Predictions of a model fitted to DFT for known or invented materials (not calculations).

## amorphous Ge65Al26Ti9 oxide
ML-r²SCAN+rVV10 results
remark: a learned potential made the glass
formation energy: -2.19 eV/atom